hexagonal MoS₂ (0001)/trigonal Se (101̄0) junction | ML-r2SCAN+rVV10 with HSE06 band edges | valence offset (film less substrate) -0.27 eV
ScTaO₄ (scandium tantalum oxide) (P2/c, no. 13), Taᵢ defect | ML-DD-RSH-CAM (remark: further charges may be stable) | transition level above valence band (+1/0) 5.36 eV
Pnnm RuP2(101) on R-3m RbSmSe2(10-11) | ML-r2SCAN+rVV10 (remark: this method failed a lab check) | work of separation 0.71 J/m²
NbCrSi₄ (niobium chromium silicide) (C2/m, no. 12) | ML-r2SCAN | formation energy -0.29 eV per atom
LiBa₃Zr₅Ta₃O₂₁ (P2₁3, no. 198) | ML-PBEsol+U | static dielectric constant 37.9
Ba₃Ga₂F₁₂ (barium gallium fluoride) (Pnnm, no. 58), v_F defect, at the chemical potential limit most favorable to the defect | ML-r2SCAN with HSE06 band edges (remark: further charges may be stable) | formation energy with Fermi level in mid gap -0.20 eV
amorphous Ge25Se44Te31 | ML-r2SCAN+rVV10 (remark: a learned potential made the glass) | formation energy -0.09 eV/atom
β-Al₁.₂₅In₀.₅Ga₀.₂₅O₃/β-Ga₂O₃ interface, pseudomorphic on β-Al₀.₅Ga₁.₅O₃(010) | an ML model of a dielectric-dependent hybrid + spin-orbit coupling (remark: this method failed a lab check) | hole barrier from the first layer into the second -0.10 eV
orthorhombic Gd₃NbO₇ (100)/rhombohedral LaAlO₃ (112̄0) junction | ML-r2SCAN+rVV10 with HSE06 band edges (remark: 4f levels left out) | valence offset (film less substrate) -0.03 eV
amorphous FeBP alloy (atomic ratio Fe:B:P = 76:10:14) | ML-r2SCAN (remark: a learned potential made the glass) | formation energy -0.07 eV/atom
Li2PbSeS2 (Cmc21), neutral Li vacancy, Li-rich | ML-r2SCAN+rVV10 | formation energy 3.34 eV
a-TiNbSe (atomic ratio Ti:Nb:Se = 31:28:41) | ML-r2SCAN with HSE06's shift (remark: a learned potential made the glass; this method failed a lab check) | predicted Tauc gap 2.46 eV